Crystal & Symmetry & Case & Theory & Remark & Result \\
\hline
monoclinic gallium niobium chloride GaNbCl$_8$ & C2/m & (001) surface & ML-r²SCAN+U & - & surface energy 0.03 J/m2 \\
orthorhombic Sr$_2$Ta$_2$O$_7$ (010) on an orthorhombic GeS (100) substrate & - & - & ML-r²SCAN+rVV10 with HSE06 band edges & - & valence offset (film less substrate) -2.73 eV \\
MnRh5Ir2 & I4/mmm & - & ML-r²SCAN & - & predicted band gap 0.00 eV \\
monoclinic Sc$_8$RuSi$_7$O$_{28}$ & Cm & - & ML-HSE06 & - & electronic permittivity 3.39 \\
CaTi2S5 & Pmmn & - & ML-r²SCAN & - & mean electron effective mass 1.22 m_e \\
cubic LiCl (100) on top of tetragonal BaTe$_3$ (100) & - & - & ML-r²SCAN+rVV10 & this method failed a lab check & work of separation 0.17 J/m² \\
ZnIn4N4H10F12 & R3m & - & ML-HSE06 & - & predicted band gap 4.36 eV \\
monoclinic hafnium lanthanum carbide HfLaC & C2/m & (100) surface & ML-r²SCAN & - & work function 3.25 eV \\